Calculated results with some random noise added

GeO2 (P3121), interstitially diffusing As with charge +3, α-quartz by approximate r2SCAN => long-range migration barrier (along [0 1 0]) 0.57 eV
hafnon, HfSiO4, Zr interstitial in the +2 charge state by approximate r2SCAN => rate-limiting migration barrier (along [0 0 1]) 0.08 eV